Neural-network predictions.

ML-r2SCAN+rVV10 run on Cs2PbS2 in P2_1/c, no. 14 finished: K_0 = 15.9 GPa
ML-DFT-r2SCAN run on Y2AgGe2 in C2/m finished: K_0 = 86 GPa
ML-r2SCAN+rVV10 run on ordered Sr1.5Ca1.5La2Co3Ni3 in R-3m, no. 166 finished: K_0 = 38.5 GPa
ML-DFT-r2SCAN run on Ba2Fe6Ge18LaMn12 in P-31m, no. 162 finished: K_0 = 77 GPa
ML-DFT-r2SCAN run on C5TiW4 in P6_3/mmc, no. 194 finished: K_0 = 365 GPa
ML-DFT-r2SCAN run on Be4HgSe3Te in C2/c, no. 15 finished: K_0 = 50.6 GPa
ML-r2SCAN+U run on Ag6Ba4F24Ni3Ti in P-1, no. 2 finished: K_0 = 61 GPa
ML-DFT-r2SCAN run on Co24TaZr7 in Pm-3m, no. 221 finished: K_0 = 175 GPa